# Surrogate-model predictions for materials that may not exist (not first-principles results)

With ML-r²SCAN with HSE06 band edges, we obtain for a Fe3Si contact to Ge (111) (remark: this method failed a lab check) a hole injection barrier of 0.11 eV. Calculations on a VRh3 contact to diamond (110) with ML-r²SCAN with HSE06 band edges (remark: this method failed a lab check) yield a hole injection barrier of 1.03 eV. Calculations on V5Si3 on H-terminated diamond(110) with ML-r²SCAN with HSE06 band edges (remark: this method failed a lab check) yield a hole injection barrier of 0.32 eV. Calculations on a Ca contact to AlN (10-10) with ML-r²SCAN with HSE06 band edges (remark: this method failed a lab check) yield a hole injection barrier of 3.04 eV. Calculations on a Ti3Pd5 contact to InP (100) with ML-r²SCAN with HSE06 band edges (remark: this method failed a lab check) yield a hole injection barrier of 1.01 eV. With ML-r²SCAN with HSE06 band edges, we obtain for a V2AlC contact to 3C-SiC (100) (remark: this method failed a lab check) a hole injection barrier of 1.97 eV. Calculations on a CoAl contact to 4H-SiC (0001) with ML-r²SCAN with HSE06 band edges (remark: this method failed a lab check) yield a hole injection barrier of 1.83 eV. Calculations on an YC2 contact to Si (110), with Zn segregated at the interface with ML-r²SCAN with HSE06 band edges (remark: this method failed a lab check) yield a hole injection barrier of 0.61 eV.